Surrogate-model predictions

[ML-estimated HSE06] hafnia (space group Pca2_1), W(Hf)–Be(Hf) complex (remark: shallow levels aren't counted): ε(8−/6−) − Ev = 5.99 eV